Estimated by a model fitted to DFT

ML-estimated r2SCAN+rVV10 gives Zn(0001) on Al-terminated Ti2AlN(0001) (remark: this method has passed no lab check, and failed one on pairs that react) an interfacial cleavage energy of 1.6 J/m².
ML-estimated r2SCAN+rVV10 predicts that L12 VRh3(110) covered by rhombohedral B13C2(01-12) has a work of separation (WoS) of 4.7 J/m².
ML-estimated r2SCAN+rVV10 gives orthorhombic SrHfO3(010) covered by tetragonal MnAl(001) (remark: this method failed a lab check: work of separation) a work of separation (WoS) of 1.7 J/m².
ML-estimated r2SCAN+rVV10 predicts that rhombohedral InF3(0001) covered by cubic YbHg(111) (remark: this method failed a lab check: work of separation) has a work of separation (WoS) of 2.8 J/m².
ML-estimated r2SCAN+rVV10 gives orthorhombic Ca2Si(001) covered by orthorhombic ZrSi(001) (remark: this method failed a lab check: work of separation) a work of separation (WoS) of 1.4 J/m².
ML-estimated r2SCAN+rVV10 predicts that Ni(111) on KBr(001) (remark: this method failed a lab check: a work of adhesion's change between two substrates) has an interfacial cleavage energy of 0.5 J/m².
ML-estimated r2SCAN+rVV10 gives tetragonal LiOH(001) covered by hexagonal WC(10-10) (remark: this method failed a lab check: work of separation) a work of separation (WoS) of 0.4 J/m².
ML-estimated r2SCAN+rVV10 gives monoclinic Bi2O3(10-1) covered by B2 VTc(110) (remark: this method failed a lab check: work of separation) a work of separation (WoS) of 1.5 J/m².
ML-estimated r2SCAN+rVV10 predicts that Fm-3m Pd(100) on Cmc21 Gd3GaO6(110) (remark: this method failed a lab check: work of separation) has a work of separation (WoS) of 1.6 J/m².
ML-estimated r2SCAN+rVV10 gives rhombohedral RbLaSe2(0001) covered by cubic C(111) a work of separation (WoS) of 0.5 J/m².
ML-estimated r2SCAN+rVV10 gives orthorhombic LaFeO3(100) covered by rock-salt HoS(100) (remark: this method failed a lab check: work of separation) a work of separation (WoS) of 1.5 J/m².
ML-estimated r2SCAN+rVV10 gives cubic ZnGa2O4(110) covered by cubic LuPd(110) (remark: this method failed a lab check: work of separation) a work of separation (WoS) of 3 J/m².
ML-estimated r2SCAN+rVV10 gives cubic YZn(110) covered by orthorhombic CaAg(001) a work of separation (WoS) of 1.7 J/m².
ML-estimated r2SCAN+rVV10 predicts that P6/mmm YSi2(10-11) on I4/mcm Ir3Si(001) has a work of separation (WoS) of 4.4 J/m².
ML-estimated r2SCAN+rVV10 predicts that ferroelectric orthorhombic ZrO2(110) covered by rhombohedral GeTe(11-20) has a work of separation (WoS) of 0.8 J/m².
ML-estimated r2SCAN+rVV10 gives P6/mmm TaB2(10-11) on Fm-3m Co2FeAl(100) a work of separation (WoS) of 4.6 J/m².